triclinic PS2SbSe2 in P-1, absolute temperature 300 K; ML-r2SCAN+rVV10; 100 × κC/(κP + κC): 13.8
orthorhombic AlAs2K2Li in Ibam, absolute temperature 300 K; ML-r2SCAN+rVV10; 100 × κC/(κP + κC): 3.7
CrGa2FeSnS8 in C2/c, at 300 K; ML-r2SCAN; 100 × κC/(κP + κC): 7.9
orthorhombic AlAs2Cs2Na in Ibam, absolute temperature 300 K; ML-r2SCAN+rVV10; 100 × κC/(κP + κC): 4.7
hexagonal Na2O3Re in P63/mcm, absolute temperature 300 K; ML-r2SCAN; 100 × κC/(κP + κC): 9.2
orthorhombic O5Sr3V in Pnma, absolute temperature 300 K; ML-r2SCAN+U; 100 × κC/(κP + κC): 21.7
antifluorite dicalcium germanide, absolute temperature 300 K; ML-r2SCAN; 100 × κC/(κP + κC): 2.0
KZn4(PO4)3 in Pccn, at 300 K; ML-r2SCAN+U; 100 × κC/(κP + κC): 41.4
monoclinic AsMg2Sb3Sn2 in C2, absolute temperature 300 K; ML-r2SCAN+rVV10; 100 × κC/(κP + κC): 0.8
Ga2Sb2Te5Se in I41md, at 300 K; ML-r2SCAN; 100 × κC/(κP + κC): 18.4
triclinic AgAs4CsDy2O4S6 in P-1, absolute temperature 300 K; ML-r2SCAN+rVV10; 100 × κC/(κP + κC): 30.3
inverse perovskite barium lithium fluoride, absolute temperature 300 K; ML-r2SCAN; 100 × κC/(κP + κC): 9.3
tetragonal GaO6RhTa in P42nm, absolute temperature 300 K; ML-r2SCAN+U; 100 × κC/(κP + κC): 5.0
monoclinic O7SiTa2 in P2/c, absolute temperature 300 K; ML-r2SCAN; 100 × κC/(κP + κC): 4.6
orthorhombic In4O8Ti in Pnma, absolute temperature 300 K; ML-r2SCAN; 100 × κC/(κP + κC): 12.1
tetragonal Ba2S4Sn in P4122, absolute temperature 300 K; ML-r2SCAN; 100 × κC/(κP + κC): 25.8
trigonal AtBiNiO6 in P-31c, absolute temperature 300 K; ML-r2SCAN+U; 100 × κC/(κP + κC): 7.3
tetragonal AsS3Y in P41212, absolute temperature 300 K; ML-r2SCAN+U; 100 × κC/(κP + κC): 22.4
tetragonal Mg2NiO8V2 in I41/acd, absolute temperature 300 K; ML-r2SCAN; 100 × κC/(κP + κC): 12.6
monoclinic MoSe3Y in C2/m, absolute temperature 300 K; ML-r2SCAN+rVV10; 100 × κC/(κP + κC): 3.6
orthorhombic BiGaS5Sr2 in Cmc21, absolute temperature 300 K; ML-r2SCAN; 100 × κC/(κP + κC): 11.1
Bi3Pb3I2ClO6 in P3m1, at 300 K; ML-r2SCAN; 100 × κC/(κP + κC): 19.6
Sr2LaSbO6 in P21/c, at 300 K; ML-r2SCAN; 100 × κC/(κP + κC): 18.6
Mg3Cd2Ni3F16 in Fdd2, at 300 K; ML-r2SCAN+U; 100 × κC/(κP + κC): 26.7